Estimated by a model fitted to DFT

polar orthorhombic hafnium oxide (space group Pca2_1), migration of the Sc interstitial, q = +3
functional: ML-r2SCAN
migration barrier: 2.46 eV

sphalerite zinc selenide, Re at the Zn position complexed with Al at the Zn position
functional: ML-HSE06
pairing energy for Al_Zn^{+1} + Re_Zn^{+1} ⇌ (Al_Zn–Re_Zn)^{+2} (energy released on pairing): -0.2 eV